Estimated by a model fitted to DFT

Within ML-estimated r2SCAN+rVV10, trigonal Sc2C (10-10) deposited on bcc Li (110) is found to have a work per unit area to separate the interface into two free surfaces of 1.45 J/m^2.

Within ML-estimated r2SCAN+rVV10, R-3m Bi(0001) on Fm-3m Rh(100) is found to have a work per unit area to separate the interface into two free surfaces of 2.42 J/m^2.

P21/c MoO2(10-1) on Cmcm Ta3N5(001) was studied in ML-estimated r2SCAN+rVV10 (remark: this method failed a lab check: work of separation), where its work per unit area to separate the interface into two free surfaces equals 1.34 J/m^2.

Within ML-estimated r2SCAN+rVV10, fcc Pt (111) deposited on trigonal SrMg2Sb2 (0001) (remark: this method failed a lab check: work of separation) is found to have a work per unit area to separate the interface into two free surfaces of 2.14 J/m^2.

Within ML-estimated r2SCAN+rVV10, hexagonal CaP (10-10) deposited on rhombohedral InF3 (01-12) is found to have a work per unit area to separate the interface into two free surfaces of 2.11 J/m^2.

Within ML-estimated r2SCAN+rVV10, trigonal SiO2 (10-10) deposited on rhombohedral MnTiO3 (01-12) is found to have a work per unit area to separate the interface into two free surfaces of 3.68 J/m^2.

Fm-3m TiC(100) on Fddd TiGe2(111) was studied in ML-estimated r2SCAN+rVV10, where its work per unit area to separate the interface into two free surfaces equals 1.73 J/m^2.

cubic LaZn (110) deposited on bcc V (110) was studied in ML-estimated r2SCAN+rVV10, where its work per unit area to separate the interface into two free surfaces equals 2.97 J/m^2.